Surrogate-model predictions

NdCd(100) [Pm-3m]/Zr3O(10-11) [R-3c] interface by ML-r²SCAN+rVV10 → work of separation per unit area 2.69 J m-2
B-terminated ZrB2(0001) with an Au(001) overlayer by ML-r²SCAN+rVV10 (remark: this method has passed no lab check, and failed one on pairs that react) → interface separation energy 3.06 J m-2
P63/mmc MnAs(10-10) on Pmc21 AlInN2(100) [wurtzite (11-20)] by ML-r²SCAN+rVV10 (remark: this method failed a lab check: work of separation) → work of separation per unit area 1.44 J m-2
Ir2P(110) [Fm-3m]/Sb2Se3(101) [Pnma] interface by ML-r²SCAN+rVV10 (remark: this method failed a lab check: work of separation) → work of separation per unit area 1.51 J m-2
PtS(101) [P42/mmc]/PbS(110) [Fm-3m] interface by ML-r²SCAN+rVV10 → work of separation per unit area 0.76 J m-2
Pm-3m FeNi3(110) on P-62m SrAs(10-10) by ML-r²SCAN+rVV10 (remark: this method failed a lab check: work of separation) → work of separation per unit area 2.39 J m-2
MoB(001) [I41/amd]/RuSe2(100) [Pa-3] interface by ML-r²SCAN+rVV10 (remark: this method failed a lab check: work of separation) → work of separation per unit area 1.86 J m-2
VFeSb(110) [F-43m]/SiGe(110) [F-43m] interface by ML-r²SCAN+rVV10 → work of separation per unit area 3.37 J m-2
Ag(100) [Fm-3m]/Fe2B(101) [I4/mcm] interface by ML-r²SCAN+rVV10 → work of separation per unit area 2.23 J m-2
HfRu(110) [Pm-3m]/NbAs(001) [I41md] interface by ML-r²SCAN+rVV10 → work of separation per unit area 4.26 J m-2
Mn3Ga(001) [I4/mmm]/Zn(0001) [P63/mmc] interface by ML-r²SCAN+rVV10 → work of separation per unit area 2.71 J m-2
I4/mmm WSi2(101) on I-4 Ni3P(110) by ML-r²SCAN+rVV10 → work of separation per unit area 3.29 J m-2